compound & space group & case & functional & remark & result \\
\hline
amorphous Y2O3–Al2O3–La2O3 (44 mol% Y2O3, 40 mol% Al2O3, 16 mol% La2O3) & - & - & ML-DFT-r2SCAN & a learned potential made the glass & predicted gap with tail states 4.13 eV \\
rhombohedral MgCdZnO3 (magnesium cadmium zinc oxide) & R-3c, no. 167 & neutral O vacancy, under oxygen-rich conditions & ML-DFT-r2SCAN & - & formation enthalpy 3.77 eV \\
P6_3/mmc WS2(0001)/Pnma SrCO3(100), lattice match 2 & - & - & ML-r2SCAN+rVV10 & this method failed a lab check & ideal work of separation 0.29 J/m^2 \\
Sr3Lu4O9 & R-3 & - & ML-r2SCAN+rVV10 & - & formation enthalpy -3.57 eV atom⁻¹ \\
tetragonal intermetallic BaZn2SnBi & P4/nmm, no. 129 & - & ML-DFT-HSE06 & - & predicted band gap 0.00 eV \\
amorphous Ag18Ge3Te72S7 (at.%) & - & - & ML-r2SCAN+rVV10 & a learned potential made the glass & tensile modulus 27.4 GPa \\
monoclinic Sr7CdGa32O56 (strontium cadmium gallium oxide) & C2, no. 5 & - & ML-DFT-HSE06 & - & predicted band gap 4.10 eV \\
Fm-3m Au(111)/F-43m ScPtSb(110) interface & - & - & ML-r2SCAN+rVV10 with HSE06 band edges & this method failed a lab check & Schottky barrier height for electrons 0.84 eV \\
monoclinic WZn(VO4)2 & P2_1/m, no. 11 & (10-1) facet, from the bulk band edges & ML-DFT-r2SCAN & - & valence band maximum below the vacuum level 6.23 eV \\
trigonal KIrS2 (potassium iridium sulfide) & P-3m1, no. 164 & - & ML-DFT-r2SCAN & - & shear modulus 44.0 GPa \\
largely disordered TcNi/Al2O3, with 4.5 O/nm² at the interface & - & - & ML-DFT-r2SCAN & a learned potential made the glass & unrelaxed work of separation 2.06 J/m^2 \\
trigonal Li3YGa2O6 (lithium yttrium gallium oxide) & P-31m, no. 162 & - & ML-PBE0 & - & low-frequency dielectric constant 19.0 \\
orthorhombic N3Co4Zn4 & Immm, no. 71 & - & ML-DFT-r2SCAN & - & predicted band gap 0.00 eV \\
tetragonal NaI3O8 & P-4, no. 81 & - & ML-DFT-HSE06 & - & optical dielectric constant 3.57 \\
amorphous GeO2–Ta2O5 (71.8 mol% GeO2, 28.2 mol% Ta2O5) & - & - & ML-r2SCAN+rVV10 & a learned potential made the glass & tensile modulus 69 GPa \\
V3Pt in contact with H-terminated diamond(100) & - & - & ML-r2SCAN with HSE06 band edges & this method failed a lab check & Schottky barrier height for electrons 4.62 eV \\
crystalline Ta3MgN4/HfO2 & - & - & ML-DFT-r2SCAN & a learned potential made the glass & unrelaxed work of separation 1.65 J/m^2 \\
ZrGe in contact with AlGaN2(000-1) & - & - & ML-r2SCAN with HSE06 band edges & this method failed a lab check & Schottky barrier height for electrons 1.54 eV \\
YNi3 in contact with 4H-SiC(000-1) & - & - & ML-DFT-r2SCAN & - & interfacial energy 1.05 J/m^2 \\
cubic Cs2AgBiCl6 (cesium silver bismuth chloride) & Fm-3m, no. 225 & (110) facet, from the bulk band edges & ML-DFT-HSE06 & - & valence band maximum below the vacuum level 6.31 eV \\
amorphous Ga2O3–Al2O3–Y2O3 (83 mol% Ga2O3, 11 mol% Al2O3, 6 mol% Y2O3) & - & - & ML-DFT-HSE06 & a learned potential made the glass & predicted gap with tail states 4.26 eV \\
orthorhombic ThS2 (thorium sulfide) & Cmcm, no. 63 & (130) facet & ML-DFT-r2SCAN & - & valence band maximum below the vacuum level 5.64 eV \\
2L-SnSiAs2S6 & - & - & ML-r2SCAN+rVV10 & this method failed a lab check & W_sep 0.265 J/m^2 \\
tetragonal KLiMnS2 (potassium lithium manganese sulfide) & I-4m2, no. 119 & - & ML-r2SCAN, over all directions & - & effective mass of electrons 2.54 m_0 \\
LiMgGaP2 & Fdd2 & - & ML-DFT-r2SCAN & - & effective mass of electrons 0.40 m_0 \\
AgMg(110) bonded to C40-type NbSi2(11−21) & - & - & ML-r2SCAN+rVV10 & this method failed a lab check & ideal work of separation 2.11 J/m^2 \\
crystalline Ti3NbN4 on amorphous HfSiO4 & - & - & ML-DFT-r2SCAN & a learned potential made the glass & unrelaxed work of separation 1.00 J/m^2 \\
hexagonal La3CuS5 (lanthanum copper sulfide) & P6_3cm, no. 185 & (11-20) facet, from the bulk band edges & ML-DFT-HSE06 & - & valence band maximum below the vacuum level 5.05 eV \\
rhombohedral intermetallic Pd4GaAl3 & R-3m, no. 166 & - & ML-DFT-r2SCAN & - & compression modulus 169 GPa \\
monoclinic CoV3O9 (cobalt vanadium oxide) & C2/c, no. 15 & - & ML-DFT-HSE06 & - & optical dielectric constant 4.32 \\
Tm0.7Ta0.3O1.8/4H-SiC stack & - & - & ML-r2SCAN with hybrid band edges & a learned potential made the glass; this method failed a lab check; 4f levels left out & electron barrier height 0.35 eV \\
Sr3MgO4 & Cmmm & interstitial O, in the growth that favours it most & ML-r2SCAN with HSE06 band edges & further charges may be stable & E_form (EF at midgap) 0.97 eV \\